Estimates for ideal, clean interfaces

{"compound": "Fm-3m TiC (100)/P-3m1 SrMg2Bi2 (10-11) interface", "method": "estimated r²SCAN+rVV10", "remark": "this method failed a lab check: work of separation", "ideal work of separation (W_sep) [J/m2]": 0.84}
{"compound": "P2/c ScTaO4(010) on Cmc21 Si2N2O(110)", "method": "estimated r²SCAN+rVV10", "ideal work of separation (W_sep) [J/m2]": 2.65}